Estimates, from a fitted model

For each compound: ML-estimated Debye temperature Θ_D [kelvins]; ML-estimated melting point T_m [kelvin]
AgPt2, 255 1600
EuCo2Sb2 (europium cobalt antimonide), 227 1400
TaSe<sub>1.56</sub>S<sub>0.44</sub>, 201 1500
Rh<sub>0.3</sub>Ir<sub>0.7</sub>, 437 2400
C<sub>2</sub>NiO<sub>6</sub>Rb<sub>2</sub>, 317 1100
Ge<sub>2</sub>Pd<sub>2</sub>Ti, 278 1400
GaPbSr (No. 194), 187 1100
Cu<sub>0.045</sub>Li<sub>0.255</sub>TaS<sub>2</sub>, 262 1700
Na(TiSe)2, 265 1600
CoKSb, 185 1000
Rb6Co5P12, 260 1100
YV3Si2, 499 2100
BaGd<sub>2</sub>S<sub>5</sub>Zn, 278 1700
LaMgAsO, 362 2000
Co<sub>0.92</sub>Ru<sub>0.08</sub>P<sub>3</sub>, 640 1600
Al<sub>20.85</sub>Mo<sub>4</sub>S<sub>0.15</sub>, 584 1600
BLuPd<sub>2</sub>, 258 1600
Cr<sub>6</sub>Mn<sub>6</sub>O, 452 1500
Ir<sub>4</sub>ORh<sub>2</sub> (No. 227), 336 2000
HoNi2B2Pt, 384 1700
Ga<sub>9</sub>Pb<sub>5</sub>S<sub>18</sub>, 226 1200
In<sub>9</sub>Pd<sub>4</sub>Tm<sub>11</sub>, 225 1500
Mn<sub>2</sub>Se<sub>3</sub>Tl, 163 1100
AlNbPd<sub>2</sub>, 216 1700
VCo2Sb2Se, 331 1300
AsCuLaO (No. 67), 303 1700
LuFeSi, 318 1800
CoHfIr, 290 2100
Mg<sub>0.39</sub>Cu<sub>0.61</sub>O, 481 1600
Li<sub>2</sub>Pd<sub>0.75</sub>Cu<sub>2.25</sub>B, 282 990
HgIn<sub>0.06</sub>Pd<sub>0.94</sub>, 198 1100
ScTe3, 192 1300